All results below come from a machine-learned surrogate that estimates what the named method would give; none is a calculation or measurement. Some random noise has been added.

For the Co(0001)/Al-ended γ-LiAlO2-structured LiAlO₂(101) interface after the addition of 7.2 atoms of N per square nanometre (remark: not checked against measurements), the relaxed work of separation at the surrogate r²SCAN level of theory is 0.8 J/m^2.
The surrogate r2SCAN+rVV10 value of the relaxed work of separation (cost per unit area of detaching the film, with the impurity on the more favourable face) for an interface holding Mn at a coverage of 0.92 ML between Mo(110) and CrB-structured NbB(010) (remark: this method has passed no lab check, and failed one on pairs that react) is 6.0 J/m^2.
Applied to the TiN(001)/α-MoB-structured WB(112) interface after the addition of an amount of Si equivalent to 1/4 ML (remark: not checked against measurements), surrogate r²SCAN gives the work of adhesion (energy per area to part the interface into relaxed surfaces, leaving the impurity where the energy is lower) as about 0.6 J/m^2.
The value we adopt for the surrogate r2SCAN+rVV10 relaxed work of adhesion of Mo(110) in contact with HfO₂(001) (tetragonal zirconia type) across an interface containing 11.0 atoms/nm² of Zr (remark: this method failed a lab check: a work of adhesion's change between two substrates) is about 2.3 J/m^2.
Modelling Ir(111) on rock salt-structured TiN(110) with 6.3 atoms of F per square nanometre where the two meet (remark: not checked against measurements) with surrogate r²SCAN, one finds that the work of separation (relaxed, with the impurity staying on whichever surface gives the lower energy) is 0.06 J/m^2.
For the relaxed work of adhesion of the Au(001)/TaN-ended ε-Fe2N-structured Ta₂N(10-11) interface after the addition of Ti at an areal density of 8.5 nm^-2 (remark: not checked against measurements), surrogate r²SCAN yields about 3.9 J/m^2.
With surrogate r²SCAN, the work of separation (relaxed separated slabs minus the joined interface, per unit area, with the impurity on its preferred side) for the Ru(0001)/Zr-ended orthorhombic perovskite-structured CaZrO₃(010) stack with 12.5 atoms/nm² of C between the layers (remark: not checked against measurements) is about 1.38 J/m^2.
According to surrogate r²SCAN, the interfacial work of separation for Au(001) on rock salt-structured NaCl(110) with 3/4 ML of H between them (remark: not checked against measurements) equals 0.09 J/m^2.
For the relaxed work of separation of Sn(100) in contact with lithium niobate-structured LiTaO₃(11-20) across an interface containing 2.5e14 O atoms per square centimetre (remark: this method failed a lab check: a work of adhesion's change between two substrates), surrogate r2SCAN+rVV10 yields 1.0 J/m^2.
The work of separation (relaxed, with the impurity staying on whichever surface gives the lower energy) that surrogate r2SCAN+rVV10 assigns to an interface holding 4.4 atoms of Cl per square nanometre between Au(111) and CrB-structured VB(101) (remark: this method has passed no lab check, and failed one on pairs that react) is 1.0 J/m^2.
For Sn(100) on scheelite-structured HfGeO₄(001) with Cl at a dose of 1.1e15 cm^-2 trapped beneath the film (remark: this method failed a lab check: a work of adhesion's change between two substrates), the work of separation after relaxation at the surrogate r2SCAN+rVV10 level of theory is 0.28 J/m^2.
